Neural-network predictions for materials that may not exist

compound  space group  theory  result
ThTi₂B₆N₃ (0001) surface  R-3m, No. 166  ML-RPBE  adsorption energy of Cl by RPBE -1.98 eV
Se₁₈H₁₄O₃  P-1, No. 2  ML-r²SCAN+rVV10  hole mass 4.1 m_e